1. UO3 [Pc]: ML-r²SCAN+rVV10 and r²SCAN magnitude of the piezoelectric charge constant under hydrostatic pressure 12.12 pC/N